In addition, the ML-estimated bulk modulus of BrNdTe is 37 GPa.
At ambient conditions the ML-estimated bulk modulus K of Fe4O9 is 107 GPa.
We take the ML-estimated bulk modulus B of Ta2CoZn2O8 to be 150 GPa.
It is known that NbMo2 (space group Fd-3m) has an ML-estimated polycrystalline bulk modulus of 236 GPa.
We take the ML-estimated bulk modulus of Y1.7In0.3O3 [I2_13] to be 147 GPa.
Likewise, Bi3K (I4/mcm) possesses an ML-estimated bulk modulus of 41.3 GPa.
We study Fe2Pt, whose ML-estimated bulk modulus is 100 GPa.
Typical ML-estimated modulus of compression of Cd(CaN)2: 82 GPa